Properties predicted by machine learning for possibly hypothetical materials (not calculations):

According to ML-r²SCAN+rVV10, Br6GeHf [C2/m] has an electron effective mass of 1.30 m_e.